To the reader: each result here is what a machine-learned model estimates the named functional would give, not a calculation or measurement. Some random noise has been added.

The ML-estimated r2SCAN data give the interfacial dopant segregation energy for an extra Sc atom between lattice sites placed at the amorphous SiO2-on-SiGe3(001) interface (remark: an idealized interface; a learned potential made the glass) as -3.67 eV.
Checked the ML-estimated r2SCAN relaxed separation work (lower of the values for leaving the impurity on the film or on the substrate) for α-MoB-type WB(112) covered first with 2.6 C atoms per square nanometre and then with Cr(110) (remark: not checked against measurements) and got 4.4 J/m².
In ML-estimated r2SCAN, the minimum segregation energy (interface minus semiconductor interior, at the most favourable site) associated with a single B atom replacing Si sitting between the Tm film and the SiGe(110) surface (remark: an idealized interface) is -0.42 eV.
With exchange and correlation described by ML-estimated HSE06, the interstitial trapping energy (energy before capture minus energy after, neutral charge states throughout) for a single S interstitial attached to a complex of one vacancy and one Al on adjoining lattice sites in Ge is 3.49 eV.
For the Nb(110)/Ta-ended tungsten carbide-type TaN(0001) stack with 3.1 atoms/nm² of Al between the layers (remark: this method has passed no lab check, and failed one on pairs that react), the ML-estimated r2SCAN+rVV10 separation energy per unit area (after relaxation, impurity kept on the side that minimizes the energy) is 3.7 J/m².
At the ML-estimated HSE06 level, the neutral-pair binding energy (positive when the pair is more stable than its separate neutral parts) for P occupying one As site with an extra Nb atom between lattice sites as its nearest neighbour in InGaAs2 (P-4m2) is 0.4 eV.
Next is B occupying one Zr site in the first coordination shell of W on the Zr sublattice in HfZrO4 (Pc) (remark: all defects neutral), where ML-estimated HSE06 puts the pairwise binding energy at 1.68 eV.
This section concerns the Zr_Si substitutional defect immediately neighbouring the Mo_i defect in silicon (remark: all defects neutral), whose binding energy in ML-estimated HSE06 is about 1.3 eV.
